Surrogate-model predictions

diamond-cubic Ge (Fd-3m), Si on Ge's site next to interstitial C / ML-estimated hybrid DFT (HSE06) (remark: shallow levels aren't counted) / transition level above valence band (+1/0): 0.04 eV
In2 O3 (Ia-3), Zn hopping between interstitial positions, bixbyite, q=0 / estimated DFT (r2SCAN) / migration barrier: 0.68 eV
monoclinic HfO2, nearest-neighbor K_{i}–Cu_{i} pair / estimated hybrid DFT (HSE06) (remark: shallow levels aren't counted) / transition level above valence band (0/-2): 5.68 eV
α-quartz GeO2, nearest-neighbor S_{O}–K_{Ge} pair / estimated hybrid DFT (HSE06) / binding energy (positive if they attract) (between neutral defects): 3.84 eV
rutile SnO2, nearest-neighbor H_{i}–Si_{O} pair / estimated hybrid DFT (HSE06) / binding energy (positive if they attract) (Si_O(+2) + H_i(+1) → Si_O–H_i(+3)): -0.09 eV
2H-WSe2 (P63/mmc), nearest-neighbor Ni_{i}–Mg_{W} pair / surrogate hybrid DFT (HSE06) (remark: shallow levels aren't counted) / transition level above valence band (+1/0): 0.03 eV
quartz (SiO2) (P3221), nearest-neighbor O_{i}–Br_{O} pair / surrogate hybrid DFT (HSE06) / binding energy (positive if they attract) (between neutral defects): 4.15 eV
N2 O1 Si2 (Cmc21), nearest-neighbor La_{Si}–Cl_{O} pair / ML-hybrid DFT (HSE06) (remark: shallow levels aren't counted) / transition level below conduction band (+2/+1): 6.23 eV
CuAu-type In0.5Ga0.5As, nearest-neighbor As_{i}–Ni_{In} pair, modeled as an ordered alloy / ML-hybrid DFT (HSE06) / binding energy (positive if they attract) (Ni_In(0) + As_i(+2) → Ni_In–As_i(+2)): 0.98 eV
As1 Ga1, I hopping between interstitial positions, q=+1 / ML-estimated DFT (r2SCAN) / migration barrier: 1.15 eV
ordered Hf0.5Zr0.5O2 (Pc), nearest-neighbor Ta_{Hf}–Ga_{Zr} pair, modeled as an ordered alloy / surrogate hybrid DFT (HSE06) (remark: shallow levels aren't counted) / transition level above valence band (0/-1): 4.88 eV
O3 Y2 (Ia-3), Hf hopping between interstitial positions, bixbyite, q=+2 / estimated DFT (r2SCAN) / migration barrier: 2.12 eV
Ga1 In1 O4 Zn1 (P2/m), nearest-neighbor Sr_{Zn}–Mg_{In} pair, modeled as an ordered alloy / ML-estimated hybrid DFT (HSE06) / binding energy (positive if they attract) (Fermi level at the conduction band's bottom): 0.11 eV
tetragonal SrTiO3 (I4/mcm), nearest-neighbor Sc_{Sr}–Fe_{Ti} pair / ML-predicted hybrid DFT (HSE06) / binding energy (positive if they attract) (Fe_Ti(+1) + Sc_Sr(+1) + h⁺ → Fe_Ti–Sc_Sr(+3)): 0.07 eV
rhombohedral LaAlO3 (R-3c), Lu on La's site next to interstitial Cr / ML-predicted hybrid DFT (HSE06) (remark: shallow levels aren't counted) / transition level above valence band (+1/0): 4.06 eV
C (Fd-3m), Li migration by the vacancy mechanism, diamond-cubic, on C's site, paired with a vacancy of C, charge -2 / ML-DFT (r2SCAN) / migration barrier: 6.58 eV